Estimated by a model fitted to DFT

NbRuSb(110) (F-43m) on a BaZrN2(001) (P4/nmm) substrate / ML-estimated r2SCAN+rVV10 / work of separation W_sep: 1.3 J m⁻²